Surrogate-model predictions

Crystal  Theory  Remark  Work of separation [J/m²]
AlTi4N3 (0001) deposited on monoclinic HfZrO4 (001) [ferroelectric hafnia (100)]  ML-estimated r2SCAN+rVV10  this method failed a lab check: work of separation  3.3
Pd (111)/B-terminated Ta2B (001) interface  ML-estimated r2SCAN+rVV10  this method has passed no lab check, and failed one on pairs that react  4.38
Cmcm TaB(010) on Im-3m W(100)  ML-estimated r2SCAN+rVV10  -  8.7
FePd (101) deposited on hexagonal MoS2 (0001)  ML-estimated r2SCAN+rVV10  this method failed a lab check: work of separation  1.23